Estimates, from a fitted model

Columns: ML-estimated band gap [electron-volts]; ML-estimated bulk modulus [GPa]
Fe0.8In0.2CrO3 is 1.64 220
PSCl is 3.11 12
Cu2ZnSn0.24Ge0.76S4 is 1.96 80
AgFe3P2S10 is 1.61 41
AuPO4 is 2.65 27
Al0.09Ga0.91As is 1.52 74
BiCuClS0.4Se0.6 is 1.09 43
ZnTeO4 is 3.30 160
Ga0.74CuSb0.26S2 is 1.92 72
KIn4As3Se11 is 1.73 24
Hg3SbSe4I [P63mc] is 2.01 25
Mg3WSe6 [R-3] is 1.39 43
Lu0.2Nd0.8VO4 is 3.56 120
Sr2Sn0.9Zr0.1Te2S2 is 1.23 33
BaO4Pd3 is 0.41 150
LaRuW2BiO11 is 1.92 100
Cu2Mn0.96Cd0.04SnSe4 is 1.23 57
Rb2AgBiBr6 is 2.10 23
Mg0.96Sr0.04Tm2Se4 is 2.53 61
Sr0.375Ca0.125TaO3 is 3.96 150
YbV2BiS8 is 0.68 45
MnCl is 3.01 26
Li2HgI4 is 2.81 14
CsCr9(Cd2Se9)2 is 1.20 74